This document contains no calculations or measurements, only machine-learned estimates of what each named method would give. Some random noise has been added.

The ML-predicted HSE06 number for the binding energy for neutral pair from neutral constituents (positive = bound) of the Nb–Na complex (Nb_Ge–Na_i) in diamond-cubic Ge is 0.7 eV.
For reference, the ML-predicted HSE06 binding energy (positive if they attract) (between neutral defects) for a defect pair of a Sr atom occupying an In lattice site and a F atom occupying an O lattice site in bixbyite indium oxide is 2.75 eV.
[ML-predicted r²SCAN] The interface segregation energy for one selenium atom in place of a host Si atom placed at the niobium monoboride-on-silicon(111) interface (remark: an idealized interface) is -2.0 eV.
According to ML-predicted HSE06, the attachment energy (one extra neutral interstitial joining a neutral cluster, positive if bound) for the defect in diamond-cubic Ge (Fd-3m) made by adding one palladium atom in an interstitial position to a cluster of one N substituted next to a vacancy equals about 3.3 eV.
With exchange and correlation described by ML-predicted HSE06, the E_bind for neutral pair from neutral constituents (> 0 is attractive) for a Ni substitutional adjacent to a H substitutional (NiSi–HSi) in Si-I is 1.58 eV.
ML-predicted HSE06 puts the E_b (positive if bound) for neutral defects for a substitutional Mn impurity at the Zr site paired with a Zr interstitial (Mn_Zr–Zr_i) in zircon (O4SiZr) at 8.88 eV.
Property: neutral-pair binding energy (positive when the pair is more stable than its separate neutral parts); system: an added silver atom on top of the layer immediately neighbouring one lithium atom adsorbed on the sheet in 1L molybdenum diselenide; ML-predicted HSE06 value: 0.78 eV.
Evaluating the minimum segregation energy (interface minus semiconductor interior, at the most favourable site) for the tantalum interstitial at the plane of contact between Ti2Pd and silicon(110) (remark: an idealized interface) with ML-predicted r²SCAN gives about -2.7 eV.
Q: What is the ML-predicted HSE06 complex binding energy (positive = bound) for neutral defects for a gold–chromium defect pair (Au(La)–Cr(i)) in hexagonal lanthanum oxide (P-3m1)? A: 5.7 eV.
Method: ML-predicted HSE06; property: binding energy (positive if they attract) (between neutral defects); structure: a Cl–Nb defect pair (Cl_As–Nb_i) in B3 aluminium arsenide; value: 0.51 eV.
Using ML-predicted r²SCAN, we find that the minimum segregation energy (interface minus semiconductor interior, at the most favourable site) for the indium-on-Si substitution at the boundary between SiGe(001) and a film of Ru2Si (remark: an idealized interface) is -0.95 eV.
Within ML-predicted HSE06, the binding energy (positive if they attract) (between neutral defects) for the (Ni_i + V_O) complex in C-type Sc2O3 comes to 2.05 eV.
With exchange and correlation described by ML-predicted r2SCAN+rVV10, the relaxed adhesion energy (work per area to split the interface, minimized over which surface keeps the impurity) for the rhodium(001)-on-hafnium oxide (100) (polar orthorhombic hafnia structure) interface carrying nitrogen at 2.0 atoms per nm² (remark: this method failed a lab check: a work of adhesion's change between two substrates) is about 1.4 J m⁻².
Entry for an extra sodium atom between lattice sites at the interface between a-Lu0.8Nb0.2O1.7 and germanium(001) (remark: an idealized interface; a learned potential made the glass): ML-predicted r²SCAN segregation energy (negative when the best interface site is more stable than a site inside the semiconductor) = -2.6 eV.
ML-predicted r²SCAN relaxed separation work (lower of the values for leaving the impurity on the film or on the substrate) for the lithium(110)/TaN-terminated ditantalum nitride (-12-11) (ε-Fe2N structure) junction incorporating sulfur at 3.9 atoms per nm² (remark: not checked against measurements): 1.70 J m⁻².
Here the segregation energy per dopant atom for an interstitial fluorine atom located at the silicon(111)/yttrium monotelluride boundary (remark: an idealized interface) is given by ML-predicted r²SCAN as -3.2 eV.
Within ML-predicted r²SCAN, the dopant segregation energy for the tungsten interstitial at the interface of silicon(110) with an overlayer of tungsten digermanide (remark: an idealized interface) comes to about -1.5 eV.
For the relaxed adhesion energy (work per area to split the interface, minimized over which surface keeps the impurity) for chromium(110) deposited over sulfur at an areal density of 7.3 nm^-2 on silica(101) (α-cristobalite structure) (remark: not checked against measurements), the ML-predicted r²SCAN value is 0.1 J m⁻².
